According to ML-r2SCAN, a-HfO2 with a TaMg3 overlayer (remark: a learned potential made the glass) has an unrelaxed work of adhesion of 1.94 J/m2.
According to ML-r2SCAN+U, the (11-2) surface of CaMn(NbO4)2 (C2/m) has a valence band maximum below the vacuum level of 7.10 eV.
According to ML-HSE06 with spin–orbit coupling, the interface of In0.3125Ga0.6875As with GaAs on GaAs(110) (remark: this method failed a lab check) has a CBM of the second layer relative to the first layer of 0.23 eV.
At the ML-r2SCAN level, SrHg7As12P4 (P63mc) (at 300 K) shows a κ_lat without phonon-isotope scattering of 0.52 W/m·K.
According to ML-r2SCAN, amorphous Fe68As15W12Ta5 (remark: a learned potential made the glass; the modulus is about 15% above a fully relaxed glass's) has a tensile modulus of 136 GPa.
At the ML-r2SCAN+rVV10 level, the SSe bilayer (remark: this method failed a lab check) shows a work of adhesion of 0.275 J/m2.
At the ML-r2SCAN level, a-Al2O3 with a crystalline Pb3TiN4 overlayer, with 2 interfacial O atoms per nm² (remark: a learned potential made the glass; this method failed a lab check) shows an effective workfunction Φ_eff of 4.29 eV.
At the ML-r2SCAN+rVV10 level, hexagonal Ti2InN(0001)/cubic ScAuSn(110) (remark: this method failed a lab check) shows an interfacial work of separation of 3.50 J/m2.